Estimated by a model fitted to DFT

film of hexagonal Ti5Si3(10-10) on cubic SrMg(100) | surrogate r²SCAN+rVV10 | interfacial work of separation 2.21 J m-2
film of cubic TmAu(110) on rhombohedral Ba2BiSbO6(11-20) | surrogate r²SCAN+rVV10 (remark: this method failed a lab check: work of separation) | interfacial work of separation 2.49 J m-2
film of tetragonal Fe2B(101) on cubic Mo3Ge(100) | surrogate r²SCAN+rVV10 | interfacial work of separation 3.89 J m-2
film of cubic V(110) on orthorhombic K2Se3(010) | surrogate r²SCAN+rVV10 (remark: this method failed a lab check: work of separation) | interfacial work of separation 3.16 J m-2
film of TiSi2(010) (Cmcm) on tetragonal MoB(001) | surrogate r²SCAN+rVV10 | interfacial work of separation 4.18 J m-2
Pnnm CuSe2(101) on Fm-3m TiC(100) | surrogate r²SCAN+rVV10 | interfacial work of separation 0.94 J m-2
film of cubic Y2O3(110) on cubic Tm2O3(110) | surrogate r²SCAN+rVV10 | interfacial work of separation 2.92 J m-2
film of orthorhombic RuP2(010) on cubic Si(111) | surrogate r²SCAN+rVV10 | interfacial work of separation 2.36 J m-2
film of tetragonal HfGeO4(001) on cubic Lu2Ti2O7(100) | surrogate r²SCAN+rVV10 | interfacial work of separation 2.12 J m-2
film of tetragonal GdVO4(100) on orthorhombic Cu2MgSiS4(010) | surrogate r²SCAN+rVV10 | interfacial work of separation 0.73 J m-2
film of cubic Ag(100) on tetragonal NbAs(101) | surrogate r²SCAN+rVV10 | interfacial work of separation 1.95 J m-2
Pm-3m VTc(100) on Fm-3m DyH2(110) | surrogate r²SCAN+rVV10 | interfacial work of separation 2.68 J m-2
film of tetragonal Gd2BiO2(001) on rhombohedral LiPb(10-11) | surrogate r²SCAN+rVV10 | interfacial work of separation 1.57 J m-2
film of cubic TiC(100) on orthorhombic Sr3GeO(010) | surrogate r²SCAN+rVV10 (remark: this method failed a lab check: work of separation) | interfacial work of separation 1.24 J m-2
film of rhombohedral PdCoO2(01-15) on tetragonal AgInSe2(101) | surrogate r²SCAN+rVV10 (remark: this method failed a lab check: work of separation) | interfacial work of separation 1.52 J m-2
Fm-3m Pt(100) on P63/mmc Pr(0001) | surrogate r²SCAN+rVV10 | interfacial work of separation 4.67 J m-2